1. chalcopyrite CuAlTe2(110)/tetragonal CuGaSe2(101) interface: ML-r2SCAN+rVV10 with HSE06 band edges VBO (CuAlTe2 − CuGaSe2) 0.21 eV
2. 2H-AgAlO2(10-10)/tetragonal YPO4(100) interface: ML-r2SCAN+rVV10 with HSE06 band edges VBO (AgAlO2 − YPO4) 1.86 eV
3. P21/m ZrS3(001) on I4/mmm Ca4As2O(001): ML-r2SCAN+rVV10 with HSE06 band edges VBO (ZrS3 − Ca4As2O) -1.47 eV
4. cubic SiC2N4(111)/cubic Si(111) interface: ML-r2SCAN+rVV10 with HSE06 band edges VBO (SiC2N4 − Si) -2.24 eV
5. P4/nmm LaOF(001) on Fm-3m PbS(100): ML-r2SCAN+rVV10 with HSE06 band edges VBO (LaOF − PbS) -2.38 eV
6. tetragonal Ca2ZnN2(001)/cubic Rb2TeCl6(100) interface: ML-r2SCAN+rVV10 with HSE06 band edges VBO (Ca2ZnN2 − Rb2TeCl6) 2.33 eV
7. tetragonal ZnGeP2(101)/hexagonal CuScO2(11-22) interface: ML-r2SCAN+rVV10 with HSE06 band edges VBO (ZnGeP2 − CuScO2) 0.87 eV
8. rhombohedral RbLaS2(10-14)/hexagonal Si3N4(11-20) interface: ML-r2SCAN+rVV10 with HSE06 band edges VBO (RbLaS2 − Si3N4) 0.43 eV
9. tetragonal Si3Ge(112) [diamond structure (110)]/hexagonal BN(0001) interface: ML-r2SCAN+rVV10 with HSE06 band edges VBO (Si3Ge − BN) 1.62 eV
10. Fm-3m BaF2(110) on Fddd RuAl2(111): ML-r2SCAN+rVV10 with HSE06 band edges VBO (BaF2 − RuAl2) -6.72 eV
11. rhombohedral NaScO2(10-14)/rhombohedral Sr3P2O8(01-12) interface: ML-r2SCAN+rVV10 with HSE06 band edges VBO (NaScO2 − Sr3P2O8) 1.26 eV
12. rhombohedral GeTe(11-20)/tetragonal ZnP2(001) interface: ML-r2SCAN+rVV10 with HSE06 band edges VBO (GeTe − ZnP2) 0.89 eV
13. cubic LiBr(100)/cubic CrN(100) interface: ML-r2SCAN+rVV10 with HSE06 band edges VBO (LiBr − CrN) -2.37 eV
14. tetragonal ZnGa2Se4(100)/cubic PbSe(100) interface: ML-r2SCAN+rVV10 with HSE06 band edges VBO (ZnGa2Se4 − PbSe) -2.23 eV
15. Fm-3m CaS(100) on P63/mmc BaAgSb(10-10): ML-r2SCAN+rVV10 with HSE06 band edges VBO (CaS − BaAgSb) -2.57 eV
16. fluorite CaF2(110)/rock-salt MgO(100) interface, lattice match 2: ML-r2SCAN+rVV10 with HSE06 band edges VBO (CaF2 − MgO) -3.32 eV